formula	symmetry	method	cohesive energy E$_c$ [eV per atom]
Y$_{11}$HgB$_{24}$	R$\bar{3}$m	ML-r²SCAN	6.05
Ca$_2$YCeTe$_4$	I4/mmm	ML-r2SCAN+rVV10	4.66